Q: What does ML-DFT-r2SCAN give for Er5Pt2Ga [I4/mcm]?
A: The small-sphere absorption in water over the 400–700 nm range is 22.8 μm²/μm³.

Task: estimate the ML-DFT-r2SCAN result for Sc2NbSi3Pt [Cmcm].
Answer: small-sphere absorption in water over the 400–700 nm range 13.6 μm²/μm³

Q: What does ML-DFT-r2SCAN give for Y2AuAl6Si4 [R-3m]?
A: The small-sphere absorption in water over the 400–700 nm range is 11.8 μm²/μm³.

Task: estimate the ML-DFT-r2SCAN result for La10Ta9Ag2Mo6 [Pmm2].
Answer: small-sphere absorption in water over the 400–700 nm range 13.0 μm²/μm³

Q: What does ML-DFT-r2SCAN give for Ti9Zn3HgO4 [Cmcm]?
A: The small-sphere absorption in water over the 400–700 nm range is 16.4 μm²/μm³.

Task: estimate the ML-DFT-r2SCAN result for Mg4Au5Ge2 [P2/m].
Answer: small-sphere absorption in water over the 400–700 nm range 13.9 μm²/μm³

Q: What does ML-DFT-r2SCAN give for Ba3PtAg [P4mm]?
A: The small-sphere absorption in water over the 400–700 nm range is 32.3 μm²/μm³.

Task: estimate the ML-r2SCAN+rVV10 result for BaCaAg2Bi2 [P-3m1].
Answer: small-sphere absorption in water over the 400–700 nm range 11.4 μm²/μm³

Q: What does ML-DFT-r2SCAN give for Tm2Rh3Ge [R-3m]?
A: The small-sphere absorption in water over the 400–700 nm range is 14.6 μm²/μm³.

Q: What does ML-DFT-r2SCAN give for V3Ga4Fe5Cu4Pt6 [P1]?
A: The small-sphere absorption in water over the 400–700 nm range is 12.4 μm²/μm³.

Task: estimate the ML-DFT-r2SCAN result for Hf4C2BiSb [P-6m2].
Answer: small-sphere absorption in water over the 400–700 nm range 18.6 μm²/μm³

Q: What does ML-DFT-r2SCAN give for ErMn6VNi3Sn6 [P6/mmm]?
A: The small-sphere absorption in water over the 400–700 nm range is 15.1 μm²/μm³.

Q: What does ML-DFT-r2SCAN give for Ta3AgSi [Pc]?
A: The small-sphere absorption in water over the 400–700 nm range is 12.8 μm²/μm³.

Task: estimate the ML-DFT-r2SCAN result for Pt2Ir3In [P4/mmm].
Answer: small-sphere absorption in water over the 400–700 nm range 11.4 μm²/μm³

Q: What does ML-DFT-r2SCAN give for Rh2Sn3 [C2/c]?
A: The small-sphere absorption in water over the 400–700 nm range is 12.1 μm²/μm³.

Task: estimate the ML-DFT-r2SCAN result for Mo3Al2Si4 [C2].
Answer: small-sphere absorption in water over the 400–700 nm range 6.61 μm²/μm³